Approximate values from a learned model for materials that may not exist

Q: What does ML-HSE06 + SOC give for the interface of InGaN (12.5% In) with InAlN (25% In) grown on GaN(0001) (remark: this method failed a lab check)?
A: The hole barrier from the first layer into the second is 0.31 eV.

Q: What does ML-r2SCAN+rVV10 give for Ti₂TaBi [P4/nmm, #129]?
A: The bulk modulus is 66 GPa.

Task: estimate the ML-r²SCAN result for Tl(SO₄)F·H₂O [P2₁/c, #14].
Answer: hole mass 4.9 m_e

Q: What does ML-r2SCAN+rVV10 give for Im-3m Li(100) on Cmcm VB(010) (remark: this method failed a lab check)?
A: The work of separation is 2.22 J/m².

Task: estimate the ML-r2SCAN+rVV10 result for amorphous In53Ag30Ga17 oxide (remark: a learned potential made the glass).
Answer: Young's modulus 90 GPa

Task: estimate the ML-r²SCAN result for Ba₉Ca₃Zn₄Au₂ [P4/mmm, #123].
Answer: energy of formation -0.25 eV/atom

Q: What does ML-r2SCAN+D3 give for amorphous As₈Ga₁₀S₈₂ (remark: a learned potential made the glass)?
A: The formation energy is -0.10 eV/atom.

Task: estimate the ML-r²SCAN result for CaMn2Ga9 [P6/mmm].
Answer: shear modulus 41.1 GPa

Q: What does ML-r2SCAN+rVV10 with HSE06 band edges give for RuAl(110) on SiC(110) (zinc blende structure)?
A: The electron barrier is 0.68 eV.

Q: What does ML-r2SCAN+rVV10 with HSE06 band edges give for BaO(100) covered by IrSi(010) (remark: this method failed a lab check)?
A: The electron barrier is 0.54 eV.

Q: What does ML-r²SCAN give for amorphous Ge₂₂In₃₁Se₄₇ (remark: a learned potential made the glass)?
A: The static dielectric constant is 24.8.

Task: estimate the ML-r²SCAN result for the (010) surface of DyHf4Hg5 [Cmmm].
Answer: work function 3.84 eV

Task: estimate the ML-r2SCAN+rVV10 result for cubic ZnS(111)A on ScNbO₄(110) (remark: this method failed a lab check).
Answer: work of separation 0.90 J/m²

Q: What does ML-r²SCAN give for Ir2Ge3 [R-3c]?
A: The phonon-limited resistivity at 300 K is 70 μΩ cm.

Q: What does ML-r²SCAN give for amorphous Ge₃₆In₁₅Te₄₉ (remark: a learned potential made the glass)?
A: The static dielectric constant is 29.1.

Task: estimate the ML-r2SCAN+rVV10 result for the (103) surface of BaMg2As2 [I4/mmm] (from the bulk band edges).
Answer: ionization energy 3.84 eV

Task: estimate the ML-r2SCAN+rVV10 result for CdGa₂Se₂S₂ [C2, #5].
Answer: mean electron mass 0.205 m_e

Q: What does ML-r²SCAN give for Ti4Mn9Al12Co3Cu4 [P3]?
A: The shear modulus is 75 GPa.

Q: What does ML-r²SCAN give for a TiCu₂Al/Ga₂AsP(110) stack?
A: The interface energy is 0.92 J/m².

Q: What does ML-r2SCAN with HSE06's shift give for amorphous Ti₀.₅₉Nb₀.₂₅W₀.₁₆O₂.₂₈₅ (remark: a learned potential made the glass; this method failed a lab check)?
A: The predicted Tauc gap is 4.00 eV.

Task: estimate the ML-r²SCAN result for ScIrAuIn [F4̄3m, #216].
Answer: plasma frequency 5.98 eV

Task: estimate the ML model of a dielectric-dependent hybrid + SOC result for the interface of SrSnO₃ with KTa₀.₇₅Nb₀.₂₅O₃ grown on SrTiO₃(001) (remark: this method failed a lab check).
Answer: electron barrier from the first layer into the second -0.75 eV

Q: What does ML-r²SCAN give for InS (indium monosulfide) [P6₃/mmc, #194]?
A: The electronic permittivity by r2SCAN is 6.25.

Task: estimate the ML-r2SCAN+rVV10 result for a (010)-oriented K₂PtP₂S₆ surface [P2₁/c, #14] (from the bulk band edges).
Answer: ionization energy 4.96 eV